{"formula": "SnP2O6", "sg": "#14", "xc": "ML-r²SCAN+rVV10 shifted to the HSE06 gap", "birefringence Δn at long wavelengths": 0.032}